Surrogate-model predictions

formula & space group & case & method & remark & result \\
\hline
beta-trisilicon tetranitride & - & La_Si–Zn_Si & surrogate HSE06 & - & pairing energy ((La_Si–Zn_Si)^• formed from La_Si^• + Zn_Si^×, > 0 is attractive) 1.24 eV \\
hafnium zirconate & Pc & Ca_Zr–Y_Zr, ordered alloy phase & ML-HSE06 & - & pairing energy ((Ca_Zr–Y_Zr)^• formed from Ca_Zr^× + Y_Zr^•, > 0 is attractive) 0.78 eV \\
monoclinic hafnium(IV) oxide & P21/c & La_Hf–K_i & estimated HSE06 & shallow levels aren't counted & (+2/+1) level relative to the valence band maximum 0.22 eV \\
aluminium arsenide & - & Ge_Al–F_i & ML-estimated HSE06 & - & pairing energy ((Ge_Al–F_i)^•• formed from Ge_Al^• + F_i^•, > 0 is attractive) -0.4 eV \\
gallium mononitride & - & As_Ga–Mg_Ga & ML-predicted HSE06 & - & pairing energy ((As_Ga–Mg_Ga)^• formed from As_Ga^•• + Mg_Ga′, > 0 is attractive) 1.03 eV \\
rutile germanium(IV) oxide & - & C_O–Cl_i & ML-predicted HSE06 & shallow levels aren't counted & (0/-1) level relative to the valence band maximum 2.46 eV \\
TiO2 & I41/amd & Y migration by the vacancy mechanism, anatase, on Ti's site, paired with a vacancy of Ti, charge -5 & ML-r²SCAN & - & migration barrier 2.41 eV \\
4H-carborundum & P63mc & pair made of a sulfur substitutional on silicon and a vanadium substitutional on carbon & ML-HSE06 & shallow levels aren't counted & (+1/0) level's depth below the conduction band minimum 0.67 eV \\
indium gallium zinc oxide & P2/m & Fe_In–In_O, ordered alloy phase & ML-predicted HSE06 & shallow levels aren't counted & (0/-1) level relative to the valence band maximum 2.76 eV \\
CuAu-I ordered InGaAs2 & P-4m2 & B_Ga–H_i, ordered alloy phase & surrogate HSE06 & - & pairing energy ((B_Ga–H_i)^• formed from B_Ga^× + H_i^•, > 0 is attractive) 0.35 eV \\
theta-aluminum(III) oxide & - & B_Al–Cd_Al & surrogate HSE06 & shallow levels aren't counted & (0/-1) level's depth below the conduction band minimum 5.24 eV \\
monoclinic ZrO2 & P21/c & Cd on Zr's site next to N on O's site & ML-HSE06 & shallow levels aren't counted & (-1/-3) level relative to the valence band maximum 2.48 eV \\
wurtzite AlN & P63mc & As on N's site next to Zr on Al's site & ML-estimated HSE06 & - & pairing energy (neutral pair from neutral constituents, > 0 is attractive) 0.41 eV \\
alpha-quartz SiO2 & P3221 & Sn on Si's site next to a vacancy of O & ML-estimated HSE06 & - & pairing energy ((Sn_Si–v_O)^× formed from Sn_Si^× + v_O^×, > 0 is attractive) 1.89 eV \\
zincblende boron monoarsenide & - & diffusion of interstitial manganese, charge state +1 & ML-predicted HSE06 & - & migration barrier 1.73 eV \\
indium monophosphide & - & Sc_In–v_P & estimated HSE06 & shallow levels aren't counted & (+1/-1) level relative to the valence band maximum 1.11 eV \\